compound & symmetry & method & mean electron mass [m_e] \\
\hline
Sn$_{2}$Ni$_{12}$Zn$_{2}$H$_{2}$O$_{19}$ & P$\bar{1}$, no. 2 & ML-r2SCAN+U & 0.37 \\
Tl$_{6}$ScLaSb$_{4}$S$_{12}$ & P4/nmm, no. 129 & ML-r2SCAN+rVV10 & 0.262 \\